Predictions of a model fitted to DFT for materials that may not exist (not simulated directly):

omega-Hf, isolated Si impurity by ML-r²SCAN → heat of solution from its element -0.6 eV
Bi (space group R-3m), isolated Mn impurity by ML-r²SCAN+rVV10 → heat of solution from its element 1.0 eV